Calculated results with some random noise added

We ran approximate HSE06 on F substituting for O in the first coordination shell of a single O vacancy in HfZrO4 (Pc) (an ordered alloy) and found that its E_C − ε(+1/0) is 0.81 eV.